However they are worded, all statements below give machine-learned estimates of the named method's results, not calculations or measurements. Some random noise has been added.

We consider zirconium-site magnesium next to sodium at an interstitial site in zirconium silicate (I41/amd), for which the estimated HSE06 pair binding energy for neutral defects (energy released on pairing) is 6.24 eV.
For reference, the estimated HSE06 pairing energy for neutral pair from neutral constituents (energy released on pairing) for interstitial Co next to interstitial Hf in ceria (CeO2) (Fm-3m) is 0.6 eV.
With estimated r2SCAN, the energy of segregation (dopant at the optimal interface site minus dopant in the semiconductor) for a substitutional Zn atom at the junction of a-TiO$_2$ and Si(100) (remark: an idealized interface; a learned potential made the glass) is -0.6 eV.
The binding energy (positive if they attract) (between neutral defects) for O at an interstitial site adjacent to Al on the Ge site (O<sub>i</sub>–Al<sub>Ge</sub>) in zincblende SiGe (chemically ordered alloy), according to estimated HSE06, is 1.0 eV.
Within the estimated HSE06 approximation, the pair binding energy (neutral pair from neutral constituents, isolated defects minus complex) for a defect pair of As on the O site and an interstitial Ag atom in cuprite Cu2O takes the value 2.2 eV.
At the estimated r2SCAN level, the interface segregation energy (referenced to the dopant inside the semiconductor, negative if the best interface site attracts it) for an interstitial Ni atom at the interface of Zr$_2$Si on Si(111) (remark: an idealized interface) is -1.65 eV.
As for a complex of substitutional zinc on the germanium site and substitutional iron on the germanium site in zincblende Si0.5Ge0.5 (#216, atomically ordered alloy), the binding energy (positive if they attract) (between neutral defects) with estimated HSE06 comes out at 0.18 eV.
With exchange and correlation described by estimated HSE06, the binding energy (energy released when two neutral defects form a neutral pair) for a single vanadium adatom with Hf substituting for Mo as its nearest neighbour in 1L-MoSe$_2$ is about 1.2 eV.
In this work, the binding energy (positive if they attract) (between neutral defects) for Re on Si's site next to interstitial F in zinc-blende SiGe (F-43m, an ordered alloy) at the estimated HSE06 level is 1.1 eV.
Entry for S on O's site next to interstitial H in rutile TiO2 (P42/mnm): estimated HSE06 pairing energy (energy released on pairing) for neutral pair from neutral constituents = 0.31 eV.
